# A fitted model's guesses for possibly hypothetical materials (not calculations)

Within ML-r²SCAN+U, Mg2NiSbO6 [P21/m] is found to have a hole mass of 2.60 m_e. Within ML-r²SCAN+rVV10, Sr2NF [R-3m] is found to have a hole mass of 8.8 m_e.